{"compound": "Sr₃FeVReO₉", "space_group": "P3̄m1, trigonal", "method": "ML-PBEsol", "shear modulus [GPa]": 92}
{"compound": "monolayer MoS2 on Cu(100)", "method": "ML-r2SCAN+rVV10 with HSE06 band edges", "remark": "this method failed a lab check", "n-type Schottky barrier [eV]": 0.6}